Surrogate-model predictions

Formula; Theory; Remark; Work of separation [J/m²]
dimolybdenum nitride (001) [I4_1/amd] deposited on sodium(100) [Im-3m]; estimated r2SCAN+rVV10; -; 1.08
Pd2B(010) [Pnnm] deposited on niobium gallium carbide (0001) [P6_3/mmc]; estimated r2SCAN+rVV10; -; 4.38
titanium(0001) [P6_3/mmc] deposited on Nb2B3(111) [Cmcm]; estimated r2SCAN+rVV10; -; 4.69
aluminum(110) [Fm-3m] deposited on Zr5Te4(100) [I4/m]; estimated r2SCAN+rVV10; -; 0.74
aluminum(111) [Fm-3m] deposited on dysprosium oxytelluride (103) [I4/mmm]; estimated r2SCAN+rVV10; this method failed a lab check: work of separation; 0.99
molybdenum(110) [Im-3m] deposited on tantalum(111) [Im-3m]; estimated r2SCAN+rVV10; -; 4.7
barium titanate (210) [P4mm] deposited on BaAgP(0001) [P6_3/mmc]; estimated r2SCAN+rVV10; -; 1.05
tantalum nitride (10-11) [P-62m] deposited on Nb3Au(110) [Pm-3n]; estimated r2SCAN+rVV10; -; 4.31